Formula  Symmetry  Method  Remark  Result
amorphous Zr51W6B43 (at.%)  -  ML-DFT (r2SCAN)  a learned potential made the glass  mean bond length 2.758 Å
Hf14Mn11Ni2Ru  P3m1  ML-DFT (r2SCAN)  -  reflectance (450 nm) 50.3 %
CsK2HgCl5  Immm  ML-r2SCAN+rVV10 shifted to the HSE06 gap  -  Abbe number 28.7
Ba5Ge2Si  I4/mcm  ML-DFT (r2SCAN)  -  mean interband ε2 from 800 to 2500 nm 10.6
CaZn7Ni13SnAu2  Pmm2  ML-DFT (r2SCAN)  -  reflectance (550 nm) 56.5 %
VCu6Sb  P4/mmm  ML-DFT (r2SCAN)  -  volume 13.3 Å³ per atom
Sc3PtGaZn3  P-6  ML-DFT (r2SCAN)  -  Poisson ratio 0.294
cubic SrPd2(100) deposited on cubic BAs(110)  -  ML-r2SCAN+rVV10  -  interface dipole -1.43 eV